| Compound | Theory | Remark | Density [g/cm³] |
|---|---|---|---|
| amorphous Si–Sb–Te (20 at.% Si, 58 at.% Sb and 22 at.% Te) | ML-r²SCAN+rVV10 | a learned potential made the glass | 5.42 |
| amorphous Pt84Ti12Bi4 oxide | ML-r²SCAN+rVV10 | a learned potential made the glass | 7.57 |
| amorphous ZnGeWOx (Zn:Ge:W = 48:28:24) | ML-r²SCAN+rVV10 | a learned potential made the glass | 5.49 |
| amorphous HfTaAlOx (Hf:Ta:Al = 41:37:22) | ML-r²SCAN+rVV10 | a learned potential made the glass | 7.74 |